Formula	Theory	Unrelaxed work of separation [J/m²]
monolayer ZrS2 on Y(0001)	ML-r²SCAN+rVV10	3.0
Al(111)/ML GeS junction	ML-r²SCAN+rVV10	0.6
Td-WTe2/ML ZrSe2 junction	ML-r²SCAN+rVV10	0.3
Cd(10-10)/ML ZrS2 junction	ML-r²SCAN+rVV10	0.5